crystal	space group	theory	plasmonic quality −ε1/ε2 at 633 nm
Sr4Sc	Cmce	ML-DFT (r2SCAN)	1.0
Zr6NiSi2	P-62m	ML-DFT (r2SCAN)	0.1
AgNi3Ga4	C2/m	ML-DFT (r2SCAN)	0.2
Ca2Pd4AlSi3	P-4m2	ML-DFT (r2SCAN)	1.0
Sc2Mn5	C2	ML-DFT (r2SCAN)	0.1
Ca2RuGa8	P4/mmm	ML-DFT (r2SCAN)	0.5
Si6Ni2MoW21	Pmmm	ML-DFT (r2SCAN)	0.0
CoSi2P4	C2	ML-DFT (r2SCAN)	0.1